According to ML-r2SCAN+rVV10, triclinic C18H14F4I2Cr2S2 (#2) has a band-gap shift per unit pressure of -23 meV/GPa.
According to ML-r2SCAN, orthorhombic Tm3Si2O8Cl (#62) (remark: 4f levels left out) has a band-gap shift per unit pressure of 25 meV/GPa.
According to ML-r2SCAN+rVV10, Sr5Lu2SnBi2S12 (P-3) has a band-gap shift per unit pressure of -55 meV/GPa.
At the ML-r2SCAN+rVV10 level, monoclinic SrCuAlSe3 (#11) shows a band-gap shift per unit pressure of 16 meV/GPa.
At the ML-r2SCAN level, orthorhombic Na4(SO4)Te (#25) shows a band-gap shift per unit pressure of 59 meV/GPa.
At the ML-r2SCAN+rVV10 level, monoclinic Cs2HgZn2Se4 (#12) shows a band-gap shift per unit pressure of 29 meV/GPa.
According to ML-r2SCAN, orthorhombic SrAgAs (#62) has a band-gap shift per unit pressure of 50 meV/GPa.
At the ML-r2SCAN+U level, rhombohedral CoGeAsO6 (#167) shows a band-gap shift per unit pressure of 16 meV/GPa.
According to ML-r2SCAN, Mg2SO5 (C2) has a band-gap shift per unit pressure of 49 meV/GPa.
At the ML-r2SCAN+U level, Ba3SiRu2O9 (P63/mmc) shows a band-gap shift per unit pressure of -2 meV/GPa.
According to ML-r2SCAN, monoclinic KYP2S6 (#14) has a band-gap shift per unit pressure of -12 meV/GPa.
At the ML-r2SCAN level, rhombohedral BaZnCr2O8 (#148) shows a band-gap shift per unit pressure of -8 meV/GPa.
According to ML-r2SCAN+rVV10, TaF5 (C2/c) has a band-gap shift per unit pressure of -40 meV/GPa.
According to ML-r2SCAN, monoclinic K2B2Se7 (#15) has a band-gap shift per unit pressure of -36 meV/GPa.
At the ML-r2SCAN level, monoclinic Sr2YLiS4 (#10) shows a band-gap shift per unit pressure of -50 meV/GPa.
According to ML-r2SCAN+rVV10, orthorhombic SrCaZnP2 (#36) has a band-gap shift per unit pressure of -46 meV/GPa.